Machine-learning estimates, not calculations

Calculations on the Be–Cd complex (Be_Al–Cd_Al) in alpha-alumina (space group R-3c) with surrogate HSE (remark: shallow levels aren't counted) yield a double acceptor level (-1/-2) below E_c of 6.21 eV.
With surrogate HSE, we obtain for the Nb–Ta complex (Nb_W–Ta_W) in 2H-tungsten diselenide (remark: shallow levels aren't counted) a double acceptor level (-1/-2) below E_c of 1.05 eV.
Calculations on the P–Fe complex (P_Hf–Fe_i) in monoclinic hafnium oxide (space group P21/c) with surrogate HSE (remark: shallow levels aren't counted) yield a donor level (+1/0) below E_c of 1.86 eV.
Calculations on the Ga–Fe complex (Ga_O–Fe_i) in rutile germanium dioxide with ML-predicted HSE (remark: shallow levels aren't counted) yield a triple donor level (+3/+2) below E_c of 2.23 eV.
Calculations on the Au–Fe complex (Au_Si–Fe_i) in 4H-silicon carbide (space group P63mc) with estimated HSE (remark: shallow levels aren't counted) yield a donor level (+1/0) below E_c of 2.51 eV.
Calculations on the C–Cd complex (C_O–Cd_Si) in alpha-quartz silica (space group P3221) with estimated HSE (remark: shallow levels aren't counted) yield an acceptor level (0/-1) below E_c of 3.6 eV.
Calculations on the Fe–Be complex (Fe_Ga–Be_i) in β-gallium oxide (space group C2/m) with ML-estimated HSE (remark: shallow levels aren't counted) yield a double donor level (+2/+1) below E_c of 1.71 eV.
With ML-estimated HSE, we obtain for the C–Te complex (C_S–Te_S) in molybdenite (molybdenum disulfide) (space group P63/mmc) (remark: shallow levels aren't counted) a double acceptor level (-1/-2) below E_c of 0.08 eV.